These calculated values have been blurred a little, so none is exact

1. monoclinic hafnium oxide, Sn_Hf–V_O pair: approximate HSE06 hybrid DFT trap level E_t − E_v (2+/0) 2.76 eV
2. hexagonal gallium nitride, C_N–V_N pair: approximate HSE06 hybrid DFT trap level E_t − E_v (2+/0) 0.7 eV
3. ZrSiO4 (zirconium silicate) (I41/amd, #141), Al_Si–N_O pair: approximate HSE06 hybrid DFT (remark: the host may rearrange around Al_Si–N_O(+2)) trap level E_t − E_v (3+/2+) 2.22 eV
4. rutile TiO2 (P42/mnm), F on O's site next to F on O's site: approximate HSE06 hybrid DFT (remark: sensitive to the host's soft mode) trap level E_t − E_v (2+/0) 3.26 eV